Machine-learning estimates, not calculations

* tetragonal SrTiO3 [I4/mcm], Zn at a site normally held by Sr next to one Sr atom in an interstitial position: ML-estimated HSE06 binding energy when E_F lies at the host's own trapped hole's level 0.59 eV
* HfZrO4 [Pc], first-neighbour pair formed by one F atom in an interstitial position and Sr at a site normally held by Zr, an ordered alloy: ML-predicted HSE06 binding energy (Fermi level at the conduction band's bottom) 0.43 eV
* zinc-blende GaAs, complex of boron in place of one gallium atom and a K_Ga substitution: estimated HSE06 binding energy (positive if they attract) (B_Ga(0) + K_Ga(0) → B_Ga–K_Ga(0)) 0.59 eV
* rutile GeO2, substitutional Sr on the Ge sublattice beside Ga replacing a Ge atom: ML-HSE06 binding energy (positive if they attract) (between neutral defects) 1.06 eV
* 4H-SiC [P63mc], F on C's site next to F on Si's site: ML-estimated HSE06 stabilization energy of the pair in F_C(+1) + F_Si(+1) → F_C–F_Si(+2) 3.17 eV
* α-GaN, F substituting for N next to a Be atom at an interstitial site: surrogate HSE06 Fermi-level-dependent binding energy at the conduction band's bottom 1.22 eV
* diamond, B on C's site next to a vacancy of C: ML-predicted HSE06 stabilization energy of the pair in B_C(-1) + v_C(-1) → B_C–v_C(-2) 1.28 eV
* 2H-WSe2 [P63/mmc], N occupying one Se site and B on the W sublattice side by side: ML-HSE06 pair binding energy for a Fermi level at the valence band's top -0.07 eV
* baddeleyite (ZrO2), one As atom in place of a host O atom as a nearest neighbour of the V_Zr defect: ML-predicted HSE06 fixed-charge binding energy (q = +1) 6.91 eV
* α-Al2O3, nearest-neighbour pair of Zr occupying one Al site and one As atom in place of a host Al atom: ML-HSE06 binding energy (Fermi level at the conduction band's bottom) 1.38 eV
* SiGe, ordered as zinc blende (the real alloy is random), extra O atom between lattice sites immediately neighbouring substitutional Bi on the Ge site: ML-predicted HSE06 neutral-state association energy 0.03 eV
* diamond cubic Si, Br_Si-O_i complex: ML-estimated HSE06 energy gain upon Br_Si(+1) + O_i(0) → Br_Si–O_i(+1) 0.48 eV
* zinc-blende GaP [F-43m], nearest-neighbor pair of interstitial Cl and Ni in place of one Ga atom: ML-predicted HSE06 equilibrium binding energy at the conduction band's bottom 0 eV
* zircon (ZrSiO4), C_O-Ga_Si pair: surrogate HSE06 binding energy for C_O(+1) + Ga_Si(-1) → C_O–Ga_Si(0) 1.01 eV
* bulk hexagonal BN, nearest-neighbour pair of N at a site normally held by B and Ti substituting for B: ML-estimated HSE06 binding energy (positive if they attract) (Fermi level at the conduction band's bottom) 1.64 eV
* zinc-blende InP, nearest-neighbour pair of O occupying one P site and an extra C atom between lattice sites: estimated HSE06 binding energy associated with O_P(0) + C_i(-1) → O_P–C_i(-1) 1.63 eV